Predictions of a model fitted to DFT for materials that may not exist.

Compound, Method, Interface energy [J/m²]
RuZn3 in contact with Ga2AsSb(110), ML-r²SCAN, 0.80